Surrogate-model predictions

formula & symmetry & case & theory & result \\
\hline
alpha-quartz GeO$_2$ & P3$_1$21 & I–Ca defect pair ($\mathrm{I_{O}}$–$\mathrm{Ca_{Ge}}$) & ML-HSE & binding energy (positive if they attract) (Fermi level at the host's own trapped hole's level) 2.28 eV \\
HfO$_2$ & Pca2$_1$ & W–Sc defect pair ($\mathrm{W_{Hf}}$–$\mathrm{Sc_{Hf}}$) & ML-predicted HSE & binding energy (positive if they attract) (Sc_Hf(-1) + W_Hf(-4) → Sc_Hf–W_Hf(-5)) -0.41 eV \\
4H-SiC & P63mc & P on C's site next to Pt on C's site & ML-HSE & binding energy (positive if they attract) (P_C(+1) + Pt_C(-1) → P_C–Pt_C(0)) 0.43 eV \\
diamond-cubic Ge & - & Zn–S defect pair ($\mathrm{Zn_{Ge}}$–$\mathrm{S_{Ge}}$) & ML-HSE & binding energy (positive if they attract) (S_Ge(+2) + Zn_Ge(-2) → S_Ge–Zn_Ge(0)) 1.73 eV \\
cubic GaP & - & N–I defect pair ($\mathrm{N_{P}}$–$\mathrm{I_{P}}$) & surrogate HSE & binding energy (positive if they attract) (between neutral defects) 0.33 eV \\
alpha-Al$_2$O$_3$ & R$\bar{3}$c & O–C defect pair ($\mathrm{O_{i}}$–$\mathrm{C_{O}}$) & ML-HSE & binding energy (positive if they attract) (Fermi level at the valence band's top) 0.94 eV \\
zinc-blende InP & - & H–As defect pair ($\mathrm{H_{i}}$–$\mathrm{As_{P}}$) & ML-estimated HSE & binding energy (positive if they attract) (Fermi level at the valence band's top) 0.19 eV \\
h-BN & - & K–Y defect pair ($\mathrm{K_{i}}$–$\mathrm{Y_{B}}$) & ML-predicted HSE & binding energy (positive if they attract) (Fermi level at mid-gap) 0.9 eV \\